Estimates for ideal, clean interfaces

Q: What does surrogate r²SCAN+rVV10 give for Ir(110) covered by LaSb(100)?
A: The W_sep is 3 J m⁻².

Q: What does surrogate r²SCAN+rVV10 give for SrCN₂(01-12) covered by Ti₃AlC₂(0001) (remark: this method failed a lab check: work of separation)?
A: The W_sep is 1.4 J m⁻².

Task: estimate the surrogate r²SCAN+rVV10 result for Na₂PtO₂(010) covered by Pt(100) (remark: this method failed a lab check: work of separation).
Answer: W_sep 1.7 J m⁻²

Task: estimate the surrogate r²SCAN+rVV10 result for PdCoO₂(01-12) covered by Rh(111).
Answer: W_sep 2.7 J m⁻²

Task: estimate the surrogate r²SCAN+rVV10 result for YB₁₂(111) covered by Tm(0001).
Answer: W_sep 4.8 J m⁻²

Task: estimate the surrogate r²SCAN+rVV10 result for WC(10-10) covered by Ga(111).
Answer: W_sep 2.4 J m⁻²

Q: What does surrogate r²SCAN+rVV10 give for ZrTe(10-10) covered by MnGa(001)?
A: The W_sep is 1.8 J m⁻².

Q: What does surrogate r²SCAN+rVV10 give for c-BN(100) covered by Sn₂S₃(001)?
A: The W_sep is 1 J m⁻².

Task: estimate the surrogate r²SCAN+rVV10 result for Fm-3m Ag(100) on I4mm Pb2ZrTiO6(110) [perovskite (100)] (remark: this method failed a lab check: work of separation).
Answer: W_sep 1.1 J m⁻²

Q: What does surrogate r²SCAN+rVV10 give for SrTe(100) covered by Nb₃Se₄(10-10) (remark: this method failed a lab check: work of separation)?
A: The W_sep is 0.8 J m⁻².

Task: estimate the surrogate r²SCAN+rVV10 result for HoMg(100) covered by TbHg(111).
Answer: W_sep 2.2 J m⁻²

Q: What does surrogate r²SCAN+rVV10 give for InP(100) covered by Ba₂In₂O₅(100)?
A: The W_sep is 3.9 J m⁻².

Q: What does surrogate r²SCAN+rVV10 give for Pt(100) covered by TaTe₄(110)?
A: The W_sep is 2.1 J m⁻².

Q: What does surrogate r²SCAN+rVV10 give for Ti₂AlN(0001) covered by Nb₃Au(110)?
A: The W_sep is 4.5 J m⁻².

Q: What does surrogate r²SCAN+rVV10 give for ScTaO₄(010) covered by BeSiN₂(010)?
A: The W_sep is 2.6 J m⁻².

Task: estimate the surrogate r²SCAN+rVV10 result for I4/mcm Mo2B(211) on Fm-3m Ir(111).
Answer: W_sep 5.7 J m⁻²

Q: What does surrogate r²SCAN+rVV10 give for AlSb(110) covered by TmMg(110) (remark: this method failed a lab check: work of separation)?
A: The W_sep is 1.8 J m⁻².

Task: estimate the surrogate r²SCAN+rVV10 result for I4/mcm V5Si3(100) on Ibam Ba2ZnAs2(010) (remark: this method failed a lab check: work of separation).
Answer: W_sep 1.7 J m⁻²

Q: What does surrogate r²SCAN+rVV10 give for BaNbO₃(100) covered by Sn(110)?
A: The W_sep is 1.2 J m⁻².

Q: What does surrogate r²SCAN+rVV10 give for Pmn21 Cu3AsS4(110) on P63mc AlN(10-10)?
A: The W_sep is 0.9 J m⁻².

Task: estimate the surrogate r²SCAN+rVV10 result for P-6m2 MoP(10-11) on P63/mmc Ru(10-10).
Answer: W_sep 5.3 J m⁻²

Q: What does surrogate r²SCAN+rVV10 give for LaN(100) covered by CaZnF₄(101)?
A: The W_sep is 1.3 J m⁻².

Q: What does surrogate r²SCAN+rVV10 give for ZrTe(10-10) covered by TaS₂(0001)?
A: The W_sep is 0.4 J m⁻².

Q: What does surrogate r²SCAN+rVV10 give for Pt(110) covered by SrNbO₃(100)?
A: The W_sep is 4 J m⁻².

Task: estimate the surrogate r²SCAN+rVV10 result for P31c Si3N4(10-10) on R-3c LaAlO3(10-14).
Answer: W_sep 3.4 J m⁻²

Q: What does surrogate r²SCAN+rVV10 give for Pm-3n Nb3Te(100) on P-42m AgIn5Se8(001) (remark: this method failed a lab check: work of separation)?
A: The W_sep is 2.3 J m⁻².

Q: What does surrogate r²SCAN+rVV10 give for Imma MgB7(011) on C2/m SrBi2O4(100)?
A: The W_sep is 0.9 J m⁻².

Task: estimate the surrogate r²SCAN+rVV10 result for the Al(111)–Ni₂B(112) interface (remark: this method has passed no lab check, and failed one on pairs that react).
Answer: W_sep 4.1 J m⁻²

Q: What does surrogate r²SCAN+rVV10 give for CrO₂(101) covered by Zn(0001)?
A: The W_sep is 1.8 J m⁻².

Task: estimate the surrogate r²SCAN+rVV10 result for La₂Zr₂O₇(110) covered by TiH₂(112) (remark: this method failed a lab check: work of separation).
Answer: W_sep 1 J m⁻²

Task: estimate the surrogate r²SCAN+rVV10 result for YRh₂(111) covered by TmMg(100).
Answer: W_sep 3.3 J m⁻²

Task: estimate the surrogate r²SCAN+rVV10 result for YZn(110) covered by TiAl₃(101).
Answer: W_sep 2.8 J m⁻²